Surrogate-model predictions

[surrogate r2SCAN+rVV10] cubic Ni(100)/tetragonal Fe₂B(001): interface separation energy = 5.25 J/m2
[surrogate r2SCAN+rVV10] cubic V₃Sb(110)/tetragonal Mo₅Si₃(110): interface separation energy = 5.41 J/m2
[surrogate r2SCAN+rVV10] rhombohedral Zr₃O(112̄3)/hexagonal MoSe₂(0001) (remark: this method failed a lab check: work of separation): interface separation energy = 1.46 J/m2
[surrogate r2SCAN+rVV10] Fd-3m TiW(110) [bcc (110)] on I-42d AgGaTe2(101) (remark: this method failed a lab check: work of separation): interface separation energy = 2.27 J/m2
[surrogate r2SCAN+rVV10] Si-terminated Ti₃SiC₂(0001)/La(001) interface (remark: this method has passed no lab check, and failed one on pairs that react): work of interfacial separation per unit area = 3.13 J/m2
[surrogate r2SCAN+rVV10] cubic LaPd₃(100)/cubic CdF₂(110) (remark: this method failed a lab check: work of separation): interface separation energy = 2 J/m2
[surrogate r2SCAN+rVV10] cubic KCl(100)/tetragonal MgF₂(100): interface separation energy = 0.27 J/m2
[surrogate r2SCAN+rVV10] P-3m1 Ta2C(0001) on P-421m BaSe3(100) (remark: this method failed a lab check: work of separation): interface separation energy = 3.81 J/m2
[surrogate r2SCAN+rVV10] trigonal Te(101̄0)/trigonal TiS₂(0001): interface separation energy = 0.32 J/m2
[surrogate r2SCAN+rVV10] hexagonal CoSn(0001)/orthorhombic Ag₃Sn(100): interface separation energy = 2.26 J/m2
[surrogate r2SCAN+rVV10] cubic Ba₃SnO(100)/cubic Fe(100): interface separation energy = 1.68 J/m2
[surrogate r2SCAN+rVV10] cubic AlP(111)A/orthorhombic KNbO₃(100): interface separation energy = 0.57 J/m2
[surrogate r2SCAN+rVV10] ScN(001)/Ta(110) interface (remark: this method failed its lab check): work of interfacial separation per unit area = 2.34 J/m2
[surrogate r2SCAN+rVV10] cubic LiZn(111)/cubic Ar(100) (remark: this method failed a lab check: work of separation): interface separation energy = 0.11 J/m2
[surrogate r2SCAN+rVV10] Fm-3m Ag(100) on I-42d AgAlTe2(101) (remark: this method failed a lab check: work of separation): interface separation energy = 1.1 J/m2
[surrogate r2SCAN+rVV10] P6/mmm LaCu2(0001) on Fm-3m VN(100): interface separation energy = 1.8 J/m2
[surrogate r2SCAN+rVV10] cubic BaF₂(110)/orthorhombic Na₂PtO₂(001): interface separation energy = 1.18 J/m2
[surrogate r2SCAN+rVV10] C2/c Li3TaO4(001) on Cmme Pb2OClF(010): interface separation energy = 0.42 J/m2
[surrogate r2SCAN+rVV10] cubic YSe(100)/tetragonal Ta₂Si(101): interface separation energy = 2.04 J/m2
[surrogate r2SCAN+rVV10] tetragonal Sn(110)/rhombohedral BaTiF₆(112̄0) (remark: this method failed a lab check: work of separation): interface separation energy = 0.26 J/m2
[surrogate r2SCAN+rVV10] orthorhombic PtSi(100)/orthorhombic Fe₃Al₂Si₄(001): interface separation energy = 3.86 J/m2
[surrogate r2SCAN+rVV10] Li₃PO₄(010)/Pd(111) interface (remark: this method failed a lab check: a work of adhesion's change between two substrates): work of interfacial separation per unit area = 0.75 J/m2
[surrogate r2SCAN+rVV10] hexagonal NiSb(101̄0)/hexagonal Pt₂Ge(112̄1): interface separation energy = 1.8 J/m2
[surrogate r2SCAN+rVV10] Li(110) on B-ended ScB2(0001) (aluminium diboride structure) (remark: this method has passed no lab check, and failed one on pairs that react): work of interfacial separation per unit area = 4.22 J/m2